Ga0.57Sn0.29In0.14O1.645 glass
functional: ML-r2SCAN meta-GGA
remark: a learned potential made the glass
DC dielectric constant: 13

amorphous Hf74Ta17Zr9 oxide
functional: ML-r2SCAN meta-GGA
remark: a learned potential made the glass
DC dielectric constant: 20

Ga2O3-ZnO glass (48.1 mol% Ga2O3, balance ZnO)
functional: ML-r2SCAN meta-GGA
remark: a learned potential made the glass
DC dielectric constant: 12

amorphous Si71Al21Sr8 oxynitride with 15% N
functional: ML-r2SCAN meta-GGA
remark: a learned potential made the glass
DC dielectric constant: 6.0

TiO2-Nb2O5-ZrO2 glass (33.5 mol% ZrO2 and 19.8 mol% Nb2O5, balance TiO2)
functional: ML-r2SCAN meta-GGA
remark: a learned potential made the glass
DC dielectric constant: 26

Ta2O5-SrO-Y2O3-Al2O3 glass (37.7 mol% Ta2O5, 10 mol% Y2O3 and 6.2 mol% Al2O3, balance SrO)
functional: ML-r2SCAN meta-GGA
remark: a learned potential made the glass
DC dielectric constant: 15

K2O-Nb2O5-SrO glass (18.2 mol% Nb2O5 and 18.2 mol% SrO, balance K2O)
functional: ML-r2SCAN meta-GGA
remark: a learned potential made the glass
DC dielectric constant: 11

amorphous Hf73Zr17Pt10 oxide
functional: ML-r2SCAN meta-GGA
remark: a learned potential made the glass
DC dielectric constant: 20

Si0.58Zr0.42O2 glass
functional: ML-r2SCAN meta-GGA
remark: a learned potential made the glass
DC dielectric constant: 9

SiO2-doped Ga2O3 glass (16.5 mol% SiO2)
functional: ML-r2SCAN meta-GGA
remark: a learned potential made the glass
DC dielectric constant: 10

ZrO2-TeO2-Nb2O5 glass (19.7 mol% TeO2 and 9.3 mol% Nb2O5, balance ZrO2)
functional: ML-r2SCAN meta-GGA
remark: a learned potential made the glass
DC dielectric constant: 22

Ag41Ge38Te21 glass
functional: ML-r2SCAN meta-GGA
remark: a learned potential made the glass
DC dielectric constant: 28